ML-r2SCAN with HSE06 band edges gives ZrPd3/Ga2AsP(110) (remark: this method failed a lab check) an n-type Schottky barrier height of 1.0 eV.

ML-r2SCAN with HSE06 band edges predicts that ZrRh3/O-terminated diamond(100) (remark: this method failed a lab check) has an n-type Schottky barrier height of 3.5 eV.

ML-r2SCAN with HSE06 band edges gives Pd2Ge on AlGaSb2(110) (remark: this method failed a lab check) an n-type Schottky barrier height of 0.4 eV.

ML-r2SCAN with HSE06 band edges gives Sc5Sn3/CdZnTe2(001) (remark: this method failed a lab check) an n-type Schottky barrier height of 0.4 eV.